# Properties predicted by machine learning for known or invented materials (not calculations)

Calculations on gallium orthotantalate (GaTaO4) (Pnc2, no. 30) with ML-r2SCAN meta-GGA yield a mh* of 3.01 m_e.
Calculations on C9H14Cl3HgS (P-6, no. 174) with ML-r2SCAN+rVV10 yield a mh* of 6.1 m_e.
Calculations on Li2LaScS4 (P2/m) with ML-r2SCAN+rVV10 yield a mh* of 0.98 m_e.
Calculations on Au2 Ba1 Ge1 Se4 (I222, no. 23) with ML-r2SCAN+rVV10 yield a mh* of 0.45 m_e.
Calculations on C6 F6 Li4 O12 Sn4 (P-1, no. 2) with ML-r2SCAN meta-GGA yield a mh* of 2.60 m_e.
With ML-r2SCAN+rVV10, we obtain for Pb2 S6 Te3 W3 (C2/c, no. 15) a mh* of 0.65 m_e.
With ML-r2SCAN+rVV10, we obtain for Sr3Mg2CdBr12 (Cc) a mh* of 6.9 m_e.
Calculations on Ca1 F6 Sb1 (R-3, no. 148) with ML-r2SCAN meta-GGA yield a mh* of 10.5 m_e.